Estimated by a model fitted to DFT

* m-hafnium oxide, Ta substituting for Hf neighboring Cr in an interstitial position: estimated HSE06 (remark: shallow levels aren't counted) transition level above valence band (+4/+3) 1.87 eV
* α-alumina, C substituting for Al neighboring N in an interstitial position: ML-HSE06 (remark: shallow levels aren't counted) transition level above valence band (+2/0) 2.45 eV